Provenance: each value below was estimated by a machine-learned model emulating the named method, and none was calculated or measured. Some random noise has been added.

Turning to the defect in diamond cubic silicon (Fd-3m) made by adding the Cl interstitial to a vacancy whose nearest neighbours include one Bi (remark: all defects neutral), the ML-estimated HSE interstitial-to-cluster binding energy amounts to 3.1 eV.
Entry for a single Zr interstitial held at a single B3V defect in diamond-cubic Ge (Fd-3m) (remark: all defects neutral): ML-estimated HSE interstitial-to-cluster binding energy = 4.64 eV.
System: interstitial Li next to interstitial Ru in diamond cubic Si (Fd-3m); functional: ML-estimated HSE; association energy (neutral defects, positive if bound): about 0.9 eV.
If ML-estimated HSE is used for Ga on Ge's site next to S on Ge's site in diamond-cubic Ge (Fd-3m), the resulting binding energy for neutral defects (positive = bound) is about 1.6 eV.
This section concerns the Nb-H pair (Nb$_{Si}$–H$_{i}$) in zincblende Si$_{0.5}$Ge$_{0.5}$ (ordered mixed crystal), whose pair binding energy (positive if bound) for neutral pair from neutral constituents in ML-estimated HSE is 1.6 eV.
The ML-estimated HSE value of the association energy for neutral defects (isolated defects minus complex) for C on Ge's site next to interstitial Mo in diamond-cubic Ge (Fd-3m) is about 1.7 eV.
In this work, the association energy for neutral pair from neutral constituents (isolated defects minus complex) for the Fe_Si-Mnᵢ associate in Si (silicon) at the ML-estimated HSE level is 2.36 eV.
The ML-estimated HSE data give the E_b for neutral defects (isolated defects minus complex) for a complex of a substitutional magnesium impurity at the germanium site and a substitutional scandium impurity at the germanium site in zinc blende SiGe (ordered alloy) as about 0.81 eV.
The ML-estimated HSE capture energy (drop in energy on adding one neutral interstitial to the neutral cluster) for a cluster of one Be substituted next to a vacancy in diamond-cubic Ge (#227) after capturing one Fe atom in an interstitial position is 3.12 eV.
Evaluating the total association energy (energy released when the vacancy and all dopants come together, all species neutral) for a vacancy with two Bi and one Mg on neighbouring lattice sites in diamond cubic silicon (Fd3̄m) with ML-estimated HSE gives about 6.0 eV.
Turning to Mn at the Si position adjacent to Se at the Ge position in zinc-blende Si$_{0.5}$Ge$_{0.5}$ (F$\bar{4}$3m, alloy in an ordered configuration), the ML-estimated HSE pairing energy (neutral defects, energy cost of separating the pair) amounts to 2.3 eV.
For the dopant-decorated vacancy Se2Si2V in diamond-cubic Ge (Fd-3m), the ML-estimated HSE total complex binding energy (summed formation energies of the neutral constituents minus that of the neutral cluster) is about 3.96 eV.
The predicted binding energy (positive if they attract) (between neutral defects) for the As-Be pair (As<sub>Si</sub>–Be<sub>Si</sub>) in zincblende SiGe (chemically ordered alloy), using ML-estimated HSE, is 1.36 eV.
The ML-estimated HSE result for the binding energy (positive if they attract) (between neutral defects) of Se(Si)–Co(i) in zinc-blende Si0.5Ge0.5 (ordered arrangement of the alloy atoms) is 0.68 eV.
